Surrogate-model predictions

ordered Hf0.5Zr0.5O2 (space group Pc, no. 7), complex formed by a zinc dopant on a hafnium site and a nitrogen dopant on an oxygen site, ordered alloy phase | ML-estimated HSE06 hybrid DFT (remark: shallow levels aren't counted) | transition level ε(2+/3+) measured from the VBM: 1.57 eV
diamond cubic Si (space group Fd-3m), Pd on Si's site next to Pd on Si's site | surrogate HSE06 hybrid DFT (remark: shallow levels aren't counted) | transition level ε(2-/1-) measured from the VBM: 1.06 eV